Estimates, from a fitted model

Columns: ML-estimated C_33 [GPa]; ML-estimated melting temperature T_m [kelvin]
CaPbO3 | 187 1700
Zn0.0035Mg0.0315Zr0.035Al0.93N (space group P63mc) | 340 2400
Mo2LiRb3O8 | 44.0 1100
Mg0.0232Sc0.0058Hf0.029Al0.942N | 341 2500